## RbGdTeSe (R-3), chlorine substituting for selenium
ML-DFT-HSE06 results
remark: further charges may be stable
E(+/0) - E_VBM: 2.21 eV

## In3ScO6 (R-3), oxygen vacancy
ML-r2SCAN with HSE06 band edges results
remark: further charges may be stable
E(+/0) - E_VBM: 2.85 eV